Estimates from a network trained on simulations for real and hypothetical materials

[ML-vdW-DF-cx] Y3Se2S in P-3m1: total magnetic moment per atom = 0.000 μB per atom
[ML-DFT-r2SCAN] Sr3(BO3)2 in R-3c, no. 167: total intensity of the IR-active modes = 7370 km/mol
[ML-r2SCAN+rVV10 shifted to the HSE06 gap] Mo7W7Se8SO21 in P3m1, no. 156: ideal solar cell efficiency for a 0.5 μm thick absorber with direct absorption only = 16.5 %
[ML-DFT-r2SCAN] (110)-oriented Zn6S2PN surface in Fm-3m, no. 225: directionally averaged tensile surface stress = 0.62 N/m